Values estimated by a neural network for real and hypothetical materials:

crystal, space group, functional, result
ZnGaCoAuO6, "P-6m2, No. 187", ML-r²SCAN, cohesive energy with spin-orbit coupling 4.04 eV/atom
Rh4CuGe2, "R-3m, No. 166", ML-r²SCAN, interband ε2 (1 eV) 21.9